# Neural-network predictions for possibly hypothetical materials (not calculations)

Calculations on CdS0.75Te0.25/In0.8125Ga0.1875As0.625P0.375 on InP(110) with ML-HSE06 + SOC (remark: this method failed a lab check) yield an electron barrier from the first layer into the second of -0.05 eV.

With ML-HSE06 + SOC, we obtain for the interface of InxAl1−xSb (x = 0.125) with InxAl1−xAs (x = 0.1875), strained to GaAs0.3125P0.6875 (001) (remark: this method failed a lab check) an electron barrier from the first layer into the second of 0.28 eV.

Calculations on the interface of AlxGa1−xAs (x = 0.25) with GaN, strained to GaAs (001) with ML-HSE06 + SOC (remark: this method failed a lab check) yield an electron barrier from the first layer into the second of -0.13 eV.

Calculations on the interface of AlAs1−xSbx (x = 0.5) with InxAl1−xAs (x = 0.375), strained to Ge (110) with ML-HSE06 + SOC (remark: this method failed a lab check) yield an electron barrier from the first layer into the second of 0.20 eV.

Calculations on the interface of In0.25Al0.6875Ga0.0625As with InxGa1−xAs (x = 0.625), strained to InP (001) with ML-HSE06 + SOC (remark: this method failed a lab check) yield an electron barrier from the first layer into the second of -0.86 eV.

With ML-HSE06 + SOC, we obtain for the interface of In0.25Ga0.75As0.4375P0.5625 with AlxGa1−xAs (x = 0.3125), strained to Si0.5625Ge0.4375 (001) (remark: this method failed a lab check) an electron barrier from the first layer into the second of 0.14 eV.

With ML-HSE06 + SOC, we obtain for InAs/In0.9375Al0.0625P on InP(001) (remark: this method failed a lab check) an electron barrier from the first layer into the second of 0.56 eV.

Calculations on the interface of InP with AlAs1−xSbx (x = 0.0625), strained to InP (001) with ML-HSE06 + SOC (remark: this method failed a lab check) yield an electron barrier from the first layer into the second of 0.34 eV.

Calculations on In0.6875Ga0.3125As0.25P0.75/Hg0.1875Zn0.8125S0.5Se0.5 on In0.125Al0.875Sb(001) with ML-HSE06 + SOC (remark: this method failed a lab check) yield an electron barrier from the first layer into the second of 0.06 eV.

Calculations on Ge/GaAs0.125P0.625Sb0.25 on GaAs(001) with ML-HSE06 + SOC (remark: this method failed a lab check) yield an electron barrier from the first layer into the second of 0.27 eV.

Calculations on the interface of In0.1875Al0.8125As0.6875P0.3125 with GaP, strained to GaAs (001) with ML-HSE06 + SOC (remark: this method failed a lab check) yield an electron barrier from the first layer into the second of -0.09 eV.

Calculations on the interface of In0.25Ga0.75As0.125Sb0.875 with InxGa1−xSb (x = 0.25), strained to AlAs (001) with ML-HSE06 + SOC (remark: this method failed a lab check) yield an electron barrier from the first layer into the second of 0.01 eV.

With ML-HSE06 + SOC, we obtain for the interface of AlxGa1−xAs (x = 0.5625) with InxGa1−xP (x = 0.25), strained to GaAs0.625P0.375 (001) (remark: this method failed a lab check) an electron barrier from the first layer into the second of 0.07 eV.

With ML-HSE06 + SOC, we obtain for the interface of GaAs1−xPx (x = 0.125) with InxGa1−xP (x = 0.25), strained to GaAs0.875P0.125 (001) (remark: this method failed a lab check) an electron barrier from the first layer into the second of 0.17 eV.

Calculations on the interface of InxGa1−xSb (x = 0.3125) with GaAs1−xSbx (x = 0.875), strained to InP0.5625Sb0.4375 (001) with ML-HSE06 + SOC (remark: this method failed a lab check) yield an electron barrier from the first layer into the second of -0.06 eV.

Calculations on Hg0.0625Mg0.9375S/ZnSe on GaAs(110) with ML-HSE06 + SOC (remark: this method failed a lab check) yield an electron barrier from the first layer into the second of -0.18 eV.

With ML-HSE06 + SOC, we obtain for the interface of Al0.9375Ga0.0625As0.4375Sb0.5625 with Hg0.125Cd0.875S0.6875Se0.3125, strained to Zn0.03Cd0.97S (110) (remark: this method failed a lab check) an electron barrier from the first layer into the second of -1.01 eV.

Calculations on the interface of GaP1−xSbx (x = 0.5625) with In0.0625Al0.9375As0.3125P0.6875, strained to GaAs (001) with ML-HSE06 + SOC (remark: this method failed a lab check) yield an electron barrier from the first layer into the second of -0.47 eV.

With ML-HSE06 + SOC, we obtain for the interface of AlP1−xSbx (x = 0.1875) with InxAl1−xSb (x = 0.25), strained to InAs (110) (remark: this method failed a lab check) an electron barrier from the first layer into the second of 0.85 eV.

Calculations on the interface of HgxZn1−xS (x = 0.5625) with AlxGa1−xP (x = 0.625), strained to Ge (110) with ML-HSE06 + SOC (remark: this method failed a lab check) yield an electron barrier from the first layer into the second of 0.96 eV.

With ML-HSE06 + SOC, we obtain for In0.5Ga0.5As/In0.625Al0.125Ga0.25P on GaAs(001) (remark: this method failed a lab check) an electron barrier from the first layer into the second of 0.50 eV.

With ML-HSE06 + SOC, we obtain for the interface of In0.5625Ga0.4375As0.8125Sb0.1875 with AlAs1−xSbx (x = 0.125), strained to GaAs (001) (remark: this method failed a lab check) an electron barrier from the first layer into the second of 0.43 eV.

Calculations on In0.5625Ga0.4375As0.5625P0.4375/Zn0.3125Mg0.6875Te on CdTe(001) with ML-HSE06 + SOC (remark: this method failed a lab check) yield an electron barrier from the first layer into the second of 1.62 eV.

Calculations on CdS0.1875Se0.8125/In0.8125Al0.1875As0.9375Sb0.0625 on GaSb(001) with ML-HSE06 + SOC (remark: this method failed a lab check) yield an electron barrier from the first layer into the second of -0.06 eV.

Calculations on the interface of In0.6875Al0.125Ga0.1875As0.875Sb0.125 with In0.375Ga0.625As0.25P0.75, strained to GaAs (110) with ML-HSE06 + SOC (remark: this method failed a lab check) yield an electron barrier from the first layer into the second of 0.44 eV.

With ML-HSE06 + SOC, we obtain for the interface of InxGa1−xAs (x = 0.5625) with Al0.375Ga0.625As0.6875Sb0.3125, strained to InP (001) (remark: this method failed a lab check) an electron barrier from the first layer into the second of 0.70 eV.

With ML-HSE06 + SOC, we obtain for the interface of InP with InxGa1−xSb (x = 0.875), strained to In0.75Al0.25As (001) (remark: this method failed a lab check) an electron barrier from the first layer into the second of 0.23 eV.

With ML-HSE06 + SOC, we obtain for the interface of InxAl1−xP (x = 0.3125) with In0.375Al0.125Ga0.5P, strained to In0.8125Al0.1875P (001) (remark: this method failed a lab check) an electron barrier from the first layer into the second of 0.19 eV.

With ML-HSE06 + SOC, we obtain for the interface of AlxGa1−xP (x = 0.625) with InxAl1−xP (x = 0.0625), strained to AlAs0.5P0.5 (001) (remark: this method failed a lab check) an electron barrier from the first layer into the second of -0.12 eV.

With ML-HSE06 + SOC, we obtain for the interface of InxGa1−xP (x = 0.4375) with MgS1−xSex (x = 0.4375), strained to GaAs0.75P0.25 (110) (remark: this method failed a lab check) an electron barrier from the first layer into the second of 0.24 eV.

Calculations on In0.3125Al0.1875Ga0.5As0.625P0.375/Zn0.0625Mg0.9375S0.75Se0.25 on InAs(001) with ML-HSE06 + SOC (remark: this method failed a lab check) yield an electron barrier from the first layer into the second of 0.75 eV.

With ML-HSE06 + SOC, we obtain for the interface of InAs with InxGa1−xP (x = 0.4375), strained to InP (001) (remark: this method failed a lab check) an electron barrier from the first layer into the second of 0.66 eV.